Machine-learning estimates, not calculations

Crystal, Method, Remark, Work of separation [J/m²]
TaB(010) [Cmcm]/Cu₂CdSiS₄(110) [Pmn2₁] interface, ML-r2SCAN+rVV10, this method failed a lab check: work of separation, 2.52
Nb(110) in contact with NbN(001), ML-r2SCAN+rVV10, "this method has passed no lab check, and failed one on pairs that react", 3.09